# Values estimated by a neural network for real and hypothetical materials

cubic zirconium (Zr) (Im-3m, No. 229), Zr vacancy migration, path: the easiest | ML-r2SCAN on a learned potential's paths | E_mig 0.3 eV
amorphous Al–La–Mg–Si–O (16.5 at.% Al, 11.5 at.% La, 9.5 at.% Mg, 3.7 at.% Si and 58.8 at.% O) | ML-r2SCAN (remark: a learned potential made the glass) | formation energy per atom (ΔEf) -3.2 eV/atom